Output of a DFT surrogate:

We ran ML-DFT (r2SCAN) on a film of RhSi on H-terminated diamond(001) and found that its interfacial energy is 1.86 J m-2.
When NiSi(001) on top of La₂SiO₅(101̄) is calculated with ML-r²SCAN+rVV10 with HSE06 band edges (remark: this method failed a lab check), the electron barrier height is 2.17 eV.
When Ga₅Pd [P2₁/m, monoclinic] is calculated with ML-DFT (r2SCAN), the bulk modulus K is 81 GPa.
We ran ML-DFT (r2SCAN) on the (100) surface of LiSrHfSbO6 [P21/m] and found that its specific surface energy is 1.25 J m-2.